Estimated by a model fitted to DFT

fcc Pb (111)/rhombohedral B₆As (101̄1) / ML-predicted r2SCAN+rVV10 (remark: this method failed a lab check: work of separation) / work of separation 1.82 J m-2
cubic Ar (111)/orthorhombic LiC (101) / ML-predicted r2SCAN+rVV10 / work of separation 0.14 J m-2
I4/mmm NbPd3(112) on Im-3m V(111) / ML-predicted r2SCAN+rVV10 / work of separation 4.1 J m-2
hexagonal ScB₂ (101̄1)/cubic GaP (110) / ML-predicted r2SCAN+rVV10 (remark: this method failed a lab check: work of separation) / work of separation 1.76 J m-2